Approximate values from a learned model (not calculations).

When Zn2CdHgS4 (P-4m2, no. 115) is calculated with ML-r2SCAN meta-GGA, the G-modulus is 23.2 GPa.
We ran ML-r2SCAN meta-GGA on Nb2CaSrO6 (Pmn2_1, no. 31) and found that its G-modulus is 82 GPa.
When MgRb2SiO4 (Pca2_1, no. 29) is calculated with ML-r²SCAN+rVV10, the G-modulus is 30.1 GPa.
When Ca3Sn4P2Ru2Pt4 (Pmm2, no. 25) is calculated with ML-r2SCAN meta-GGA, the G-modulus is 45.3 GPa.